Approximate values from a learned model for materials that may not exist (not first-principles results):

[ML-r2SCAN+rVV10] Y6GaSe4S in C2/m: DOS at the Fermi level = 0.335 per eV per atom